A fitted model's guesses for known or invented materials:

Fm-3m Cu(111) on Pnma MoO3(100) was studied in ML-r2SCAN+rVV10 with HSE06 band edges (remark: this method failed a lab check), where its electron barrier equals 0.25 eV. Within ML-r2SCAN+rVV10 with HSE06 band edges, Fm-3m Pd(110) on Fm-3m Na2Se(111) (remark: this method failed a lab check) is found to have an electron barrier of 0.63 eV.